Within ML-HSE06 + SOC, Hg0.1875Mg0.8125S/GaAs0.875Sb0.125 on In0.482Al0.518As(001) (remark: this method failed a lab check) is found to have a band offset VBM(first layer) − VBM(second layer) of -1.9 eV.

the interface of In0.1875Ga0.8125As0.25Sb0.75 with Al0.125In0.875As, (001) orientation, at the in-plane lattice constant of Al0.125Ga0.875Sb was studied in ML-HSE06 + SOC (remark: this method failed a lab check), where its band offset VBM(first layer) − VBM(second layer) equals 0.5 eV.

the interface of Ge with Al0.75In0.25P, (110) orientation, at the in-plane lattice constant of InP was studied in ML-HSE06 + SOC (remark: this method failed a lab check), where its band offset VBM(first layer) − VBM(second layer) equals 1.3 eV.

the interface of Ga0.125In0.875As with Ga0.3125In0.6875P, (001) orientation, at the in-plane lattice constant of In0.3125Ga0.6875As was studied in ML-HSE06 + SOC (remark: this method failed a lab check), where its band offset VBM(first layer) − VBM(second layer) equals 0.6 eV.

the interface of Ga0.6875Al0.3125Sb with Ga0.3125Al0.6875Sb, (110) orientation, at the in-plane lattice constant of InAs was studied in ML-HSE06 + SOC (remark: this method failed a lab check), where its band offset VBM(first layer) − VBM(second layer) equals 0.2 eV.

Within ML-HSE06 + SOC, the interface of Ge with Al0.6875Ga0.3125As0.1875P0.8125, (110) orientation, at the in-plane lattice constant of Si (remark: this method failed a lab check) is found to have a band offset VBM(first layer) − VBM(second layer) of 1.6 eV.

the interface of GaAs0.0625P0.375Sb0.5625 with Cd0.5625Mg0.4375S0.0625Se0.9375, (001) orientation, at the in-plane lattice constant of AlSb was studied in ML-HSE06 + SOC (remark: this method failed a lab check), where its band offset VBM(first layer) − VBM(second layer) equals 1.6 eV.

the interface of Zn0.125Cd0.1875Mg0.6875S with AlSb0.0625P0.9375, (110) orientation, at the in-plane lattice constant of InP was studied in ML-HSE06 + SOC (remark: this method failed a lab check), where its band offset VBM(first layer) − VBM(second layer) equals -1.7 eV.